Formula & Space group & System & Method & Remark & Result \\
\hline
MoIr on InAs(110) & - & - & ML-r2SCAN & - & interfacial energy per unit area (γ_int) 1.3 J/m^2 \\
melt-quenched amorphous Ti20.8Lu15.1O64.2 & - & - & ML-r²SCAN+rVV10 & a learned potential made the glass & density 6.3 g/cm³ \\
TaV2C & Cmcm, No. 63 & - & ML-r2SCAN & - & resistivity ρ at 300 K 15 uOhm cm \\
Rb2PbCl6(110) (Fm-3m)/Nb5Si3(110) (I4/mcm) interface & - & - & ML-r²SCAN+rVV10 & this method failed a lab check & work of interfacial separation 2.8 J/m^2 \\
AuTc & Pnma, No. 62 & - & ML-HSE06 & - & estimated energy gap 0.0 eV \\
Y2Te2Ga & Immm & (011) surface & ML-r2SCAN & - & work function φ 3.9 eV \\
sodium monouranate & I4/mmm, No. 139 & sodium self-interstitial & ML-HSE06 & further charges may be stable & (+1/0) CTL above the VBM 3.0 eV \\
Si10SnC10 & Cm, No. 8 & - & ML-r2SCAN & - & estimated energy gap 1.0 eV \\
ZnBe3Te4 & P-43m & Ni on Zn's site & ML-HSE06 & further charges may be stable & (0/-1) CTL above the VBM 1.2 eV \\
monolayer PdSe2 on Al(100) & - & - & ML-r²SCAN+rVV10 & - & unrelaxed W_sep 3.7 J/m^2 \\
Sc2MgAg & P4mm, No. 99 & (111) surface & ML-r2SCAN & - & surface energy 1.2 J/m^2 \\
ZrTi2C & Pmmn, No. 59 & - & ML-r2SCAN & - & G 69 GPa \\
Bi2Te3 monolayer contacted by Cd(0001) & - & - & ML-r²SCAN+rVV10 with HSE06 band edges & this method failed a lab check & Φ_Bn -0.8 eV \\
Ba3LaO4 & Pm-3m, No. 221 & (110) surface & ML-r2SCAN & - & surface energy 0.5 J/m^2 \\
GaO(OH) & Cmc21 & (010) surface & ML-r²SCAN+rVV10 & - & IP 5.9 eV \\
Ga2Te3 & Cc & Sm on Ga's site, in the growth that favours it most & ML-r²SCAN+rVV10 with HSE06 band edges & further charges may be stable & defect formation energy E^f for a mid-gap Fermi level 1.7 eV \\